Estimated by a model fitted to DFT

crystal & system & functional & remark & +2/-2 ionization level above the VBM [eV] \\
\hline
monoclinic HfO2 & Al on the Hf site next to a P_O substitution & estimated HSE06 & shallow levels aren't counted & 3.01 \\